Estimates, from a fitted model

Columns: ML-estimated elastic stiffness constant C44 [GPa]; ML-estimated Young's modulus [GPa]
Mg0.216Zn0.864Si = 44.3 110
Ta0.89Sc0.11 [Im-3m] = 67 160
F2 = 1.66 9
Cr1 Te2 Tl1 = 23.8 50
Ce1 H11 Mg4 = 33.9 90
Cd1 H3 Rb1 = 13.2 35
Nb1 Si1 = 114 300
PbMg0.7Nb0.3O3 = 63 150
V0.3Nb0.7 = 27.2 100
Nd2AgBr7 = 10.2 30
O1 Zn2 = 22.2 67
Ir0.84Mn0.16 = 240 470
Fe2.925Ca0.081Mg0.069Al1.9Ge1.5Si1.5O12 = 86 210
Cu0.86Fe0.14O = 34.4 100
calcium bromide iodide = 6.0 21
PrN1.94O0.06 = 51 160
Ag0.9Au0.1 = 48.5 90
In2 Y1 = 37.9 80
Cd1 Fe2 Se4 = 19.7 39
Mo6 Nb10 Yb1 = 44.7 160
K0.9Rb0.1Cl = 6.0 22
Sr0.75Ce0.25Cu2Si2 = 68 150
Ba1.7Ni0.3MnF6 = 28.0 69
AgH2O4P = 12.6 34